# Surrogate-model predictions for known or invented materials (not calculations)

amorphous As92Al8 oxynitride with 30% N
functional: ML-DFT (r2SCAN)
remark: a learned potential made the glass
estimated band gap including tail states: 2.49 eV

Ga5Si (#12)
functional: ML-r2SCAN, from the Fermi surface
average unscreened plasma frequency: 9.49 eV